Task: estimate the ML model of a learned potential result for a-TiO2–TeO2–Ta2O5–Sc2O3 (59 mol% TiO2, 25.4 mol% TeO2, 9.2 mol% Ta2O5, 6.4 mol% Sc2O3).
Answer: density 4.87 g/cm³

Task: estimate the ML-r2SCAN result for Os3Ir on amorphous ZrO2 with 2 O/nm² between them (remark: a learned potential made the glass; this method failed a lab check).
Answer: effective work function 4.77 eV

Task: estimate the ML-r2SCAN+rVV10 result for ZnGeTeO6 (space group P312).
Answer: mean electron effective mass 0.29 m_e

Q: What does ML-r2SCAN give for LiDyF4 (space group P3)?
A: The formation energy is -3.89 eV/atom.

Task: estimate the ML-r2SCAN+rVV10 with HSE06 band edges result for cubic Au(110)/orthorhombic BiGaO3(001), lattice match 2 (remark: this method failed a lab check).
Answer: electron barrier 0.77 eV

Q: What does ML-r2SCAN+rVV10 with HSE06 band edges give for monolayer BiOI on TiS2 (remark: this method failed a lab check)?
A: The electron barrier is 1.06 eV.

Task: estimate the ML-r2SCAN result for CsTh6Al9Si7As2 (space group No. 123).
Answer: bulk modulus 71 GPa

Q: What does ML-HSE06 give for Na2RuO4 (space group No. 189)?
A: The estimated band gap is 2.08 eV.

Q: What does ML-r2SCAN+rVV10 give for the interface between Pd(111) and olivine-structured BeAl2O4(100) (remark: this method failed a lab check)?
A: The work of separation is 1.63 J/m².

Task: estimate the ML-r2SCAN result for dilute-limit Ti incorporation in Sc (space group No. 229).
Answer: heat of solution from its element 0.55 eV

Q: What does ML-HSE06 give for SnS(SiO4)2 (space group P21/m)?
A: The estimated band gap is 5.47 eV.

Q: What does ML-HSE06 give for a Zn-for-Cu substitution (Zn(Cu)) in Cu2Al2SeS3 (space group No. 5) (remark: further charges may be stable)?
A: The transition level above valence band (+1/0) is 2.57 eV.

Q: What does ML-r2SCAN give for the Sb_Ba + Ba_Sb antisite pair in BaSb2Ta2O9 (space group No. 36) (charge: 0)?
A: The energy to exchange two nearby atoms is 2.01 eV.

Q: What does ML-r2SCAN+rVV10 with HSE06 band edges give for monoclinic Hf2Te(100)/tetragonal Bi2O2Se(103) (remark: this method failed a lab check)?
A: The electron barrier is -0.57 eV.

Q: What does ML-r2SCAN give for YRuIrO6 (space group P312) (remark: without LO-TO splitting)?
A: The highest zone-center phonon frequency is 690 cm-1.

Task: estimate the ML-r2SCAN result for Ca7Tc2Ni8Pd3Ru2 (space group No. 12).
Answer: plasma frequency 2.30 eV

Q: What does ML-r2SCAN give for Ca4ScTa3N8 (space group No. 166)?
A: The estimated band gap is 0.00 eV.

Task: estimate the ML-r2SCAN+rVV10 result for amorphous Y35La34Si17Pb14 oxide (remark: a learned potential made the glass).
Answer: formation energy -3.38 eV/atom

Task: estimate the ML-HSE06+SOC result for Al0.0625Ga0.9375As/ZnSe on GaAs(001) (remark: this method failed a lab check).
Answer: hole barrier from the first layer into the second 0.88 eV

Q: What does ML-r2SCAN+D4 give for the Zr2Sn3GeO12 (001) surface (space group No. 81)?
A: The ionization energy is 7.61 eV.

Task: estimate the ML-r2SCAN result for Ba8Sc2Nb6Fe3O32 (space group No. 187).
Answer: estimated band gap 0.24 eV

Task: estimate the ML-HSE06 result for Li on Cd's site in CdSe (space group P63mc) (remark: further charges may be stable).
Answer: transition level above valence band (0/-1) 0.08 eV

Task: estimate the ML-r2SCAN, quasi-harmonic to first order result for Os3P2 (space group No. 164).
Answer: mean linear thermal expansion at 300 K by r2SCAN 5.9 10⁻⁶/K

Task: estimate the ML-r2SCAN result for amorphous HfO2 covered by Pd3Ni (remark: a learned potential made the glass).
Answer: unrelaxed work of separation 1.49 J/m²

Q: What does ML-r2SCAN+rVV10 with HSE06 band edges give for a trigonal La2O2S(0001)/monoclinic HfS3(001) junction?
A: The valence offset (film less substrate) is 1.00 eV.

Q: What does ML-r2SCAN+rVV10 give for the SrSb2Se4 (111) surface (space group No. 206)?
A: The ionization energy is 5.10 eV.

Q: What does ML-r2SCAN+U+rVV10 give for Na3SrCoHO4 (space group No. 2)?
A: The estimated band gap is 2.80 eV.

Q: What does ML-r2SCAN+rVV10 with HSE06 band edges give for the interface between Cu(111) and scheelite-structured LiYF4(101)?
A: The electron barrier is 4.34 eV.

Q: What does ML-r2SCAN give for the VSr2 (001) surface (space group No. 63)?
A: The work function is 2.78 eV.

Task: estimate the ML-r2SCAN result for NbCrN on c-BN(001).
Answer: interface energy 1.89 J/m²

Q: What does ML-HSE06 give for the Bi8VSi7O28 (2-10) surface (space group No. 1) (from the bulk band edges)?
A: The ionization energy is 6.62 eV.

Q: What does ML-r2SCAN give for amorphous Al43Sb39Ta16Ti2 oxide (remark: a learned potential made the glass)?
A: The formation energy is -2.54 eV/atom.